Surrogate-model predictions

InS(100) on IrP₃(100) was studied in estimated r2SCAN+rVV10, where its work of separation per unit area equals 0.48 J/m2.

Within estimated r2SCAN+rVV10, Co₂Al₉(101) on PtSb(10-10) is found to have a work of separation per unit area of 2.05 J/m2.